At the ML-r2SCAN with HSE06's shift level, non-crystalline B0.55Si0.31W0.14O1.865 (remark: a learned potential made the glass; this method failed a lab check) shows a predicted optical band gap (Tauc) of 4.96 eV. According to ML-r2SCAN with HSE06's shift, non-crystalline Si0.44Ca0.42B0.14OxNy (N/(N+O) = 0.41) (remark: a learned potential made the glass; this method failed a lab check) has a predicted optical band gap (Tauc) of 4.93 eV. At the ML-r2SCAN with HSE06's shift level, non-crystalline Mg0.69La0.17B0.14O1.155 (remark: a learned potential made the glass; this method failed a lab check) shows a predicted optical band gap (Tauc) of 5.30 eV. According to ML-r2SCAN with HSE06's shift, amorphous Hf78Si9Zr8Al5 oxide (remark: a learned potential made the glass; this method failed a lab check) has a predicted optical band gap (Tauc) of 5.49 eV. At the ML-r2SCAN with HSE06's shift level, amorphous Al53Si37Y10 oxide (remark: a learned potential made the glass; this method failed a lab check) shows a predicted optical band gap (Tauc) of 6.31 eV. According to ML-r2SCAN with HSE06's shift, non-crystalline B0.53Ga0.47OxNy (N/(N+O) = 0.14) (remark: a learned potential made the glass; this method failed a lab check) has a predicted optical band gap (Tauc) of 4.68 eV. According to ML-r2SCAN with HSE06's shift, non-crystalline As51In16Te33 (remark: a learned potential made the glass; this method failed a lab check) has a predicted optical band gap (Tauc) of 0.69 eV. At the ML-r2SCAN with HSE06's shift level, amorphous As48Ga36Te16 (remark: a learned potential made the glass; this method failed a lab check) shows a predicted optical band gap (Tauc) of 0.89 eV. According to ML-r2SCAN with HSE06's shift, non-crystalline Ti0.44La0.34Ta0.18Nb0.04O1.94 (remark: a learned potential made the glass; this method failed a lab check) has a predicted optical band gap (Tauc) of 4.42 eV. At the ML-r2SCAN with HSE06's shift level, amorphous P69Al17B14 oxide (remark: a learned potential made the glass; this method failed a lab check) shows a predicted optical band gap (Tauc) of 7.64 eV. At the ML-r2SCAN with HSE06's shift level, non-crystalline Ge13Se26Ta32Te29 (remark: a learned potential made the glass; this method failed a lab check) shows a predicted optical band gap (Tauc) of 1.62 eV. At the ML-r2SCAN with HSE06's shift level, amorphous Hf77Zr23 oxynitride with 25% N (remark: a learned potential made the glass; this method failed a lab check) shows a predicted optical band gap (Tauc) of 3.66 eV. At the ML-r2SCAN with HSE06's shift level, amorphous Si82B12Zn6 oxide (remark: a learned potential made the glass; this method failed a lab check) shows a predicted optical band gap (Tauc) of 6.83 eV. At the ML-r2SCAN with HSE06's shift level, non-crystalline Ga21Ge79 (remark: a learned potential made the glass; this method failed a lab check) shows a predicted optical band gap (Tauc) of 0.58 eV. At the ML-r2SCAN with HSE06's shift level, non-crystalline Si0.85Ge0.11Al0.04O1.98 (remark: a learned potential made the glass; this method failed a lab check) shows a predicted optical band gap (Tauc) of 6.36 eV. According to ML-r2SCAN with HSE06's shift, amorphous Zr65Rb22P13 oxide (remark: a learned potential made the glass; this method failed a lab check) has a predicted optical band gap (Tauc) of 5.30 eV. At the ML-r2SCAN with HSE06's shift level, non-crystalline Zr0.42Bi0.33Ti0.25O1.835 (remark: a learned potential made the glass; this method failed a lab check) shows a predicted optical band gap (Tauc) of 3.81 eV. According to ML-r2SCAN with HSE06's shift, a-B23.5Si13.8O62.8 (remark: a learned potential made the glass; this method failed a lab check) has a predicted optical band gap (Tauc) of 8.16 eV. At the ML-r2SCAN with HSE06's shift level, amorphous Mo55Si25Ga20 oxide (remark: a learned potential made the glass; this method failed a lab check) shows a predicted optical band gap (Tauc) of 4.18 eV. According to ML-r2SCAN with HSE06's shift, non-crystalline La0.64Nb0.36O1.86 (remark: a learned potential made the glass; this method failed a lab check) has a predicted optical band gap (Tauc) of 4.70 eV. According to ML-r2SCAN with HSE06's shift, amorphous Y34La30Lu23Si13 oxide (remark: a learned potential made the glass; this method failed a lab check) has a predicted optical band gap (Tauc) of 5.36 eV. At the ML-r2SCAN with HSE06's shift level, non-crystalline Ti0.52Ta0.21Nb0.17Bi0.1O2.14 (remark: a learned potential made the glass; this method failed a lab check) shows a predicted optical band gap (Tauc) of 4.01 eV. At the ML-r2SCAN with HSE06's shift level, non-crystalline Ge46S13Se41 (remark: a learned potential made the glass; this method failed a lab check) shows a predicted optical band gap (Tauc) of 1.06 eV. According to ML-r2SCAN with HSE06's shift, non-crystalline In51Se19Te30 (remark: a learned potential made the glass; this method failed a lab check) has a predicted optical band gap (Tauc) of 0.64 eV.